Within ML-r2SCAN + SOC, Mg6Bi3As (Ia-3) is found to have a valence spin splitting coefficient α of 0.0000 eV Å.